Estimates for ideal, clean interfaces

Task: estimate the ML-r²SCAN+rVV10 result for the NdGa$_{2}$(0001)/NbAu$_{2}$(10$\bar{1}$1) interface.
Answer: work of separation (WoS) 3.06 J m⁻²

Q: What does ML-r²SCAN+rVV10 give for Pm-3m Pd3Sn(110) on Fddd TiSi2(111)?
A: The work of separation (WoS) is 3.65 J m⁻².

Task: estimate the ML-r²SCAN+rVV10 result for the Sr$_{2}$PdO$_{3}$(001)/CaF$_{2}$(110) interface.
Answer: work of separation (WoS) 1.26 J m⁻²

Q: What does ML-r²SCAN+rVV10 give for the WSi$_{2}$(110)/CdTe(111)B interface (remark: this method failed a lab check: work of separation)?
A: The work of separation (WoS) is 1.46 J m⁻².

Q: What does ML-r²SCAN+rVV10 give for the Sr$_{2}$Sn(001)/LaCuOSe(100) interface?
A: The work of separation (WoS) is 1.27 J m⁻².

Q: What does ML-r²SCAN+rVV10 give for the FeNi$_{3}$(111)/β-Co(100) interface?
A: The work of separation (WoS) is 4.59 J m⁻².

Q: What does ML-r²SCAN+rVV10 give for the TmMg(100)/CrB$_{4}$(101) interface?
A: The work of separation (WoS) is 3.85 J m⁻².

Task: estimate the ML-r²SCAN+rVV10 result for the SrO(100)/CaMg$_{2}$As$_{2}$(0001) interface.
Answer: work of separation (WoS) 1.11 J m⁻²

Q: What does ML-r²SCAN+rVV10 give for the TiB$_{2}$(0001)/tetragonal GeO$_{2}$(100) interface (remark: this method failed a lab check: work of separation)?
A: The work of separation (WoS) is 5.14 J m⁻².

Q: What does ML-r²SCAN+rVV10 give for the Zn(0001)/Sr$_{4}$P$_{2}$O(001) interface (remark: this method failed a lab check: work of separation)?
A: The work of separation (WoS) is 1.12 J m⁻².

Q: What does ML-r²SCAN+rVV10 give for the TiAl(101)–MoC(10$\bar{1}$0) interface (remark: this method has passed no lab check, and failed one on pairs that react)?
A: The interfacial cleavage energy is 4.8 J m⁻².

Q: What does ML-r²SCAN+rVV10 give for the GeSb$_{2}$Te$_{4}$(0001)/TiO$_{2}$(101) (I4$_{1}$/amd) interface?
A: The work of separation (WoS) is 0.26 J m⁻².

Task: estimate the ML-r²SCAN+rVV10 result for the TiTe$_{2}$(0001)/YNi$_{2}$(111) interface.
Answer: work of separation (WoS) 1.93 J m⁻²

Task: estimate the ML-r²SCAN+rVV10 result for P21/c MoO2(010) on Pm-3m LuPd(110).
Answer: work of separation (WoS) 2.51 J m⁻²

Q: What does ML-r²SCAN+rVV10 give for the SrCuAs(11$\bar{2}$0)/PbF$_{2}$(111) interface?
A: The work of separation (WoS) is 0.97 J m⁻².

Task: estimate the ML-r²SCAN+rVV10 result for the YRh$_{2}$(111)/Bi$_{2}$Te$_{3}$(0001) interface (remark: this method failed a lab check: work of separation).
Answer: work of separation (WoS) 1.99 J m⁻²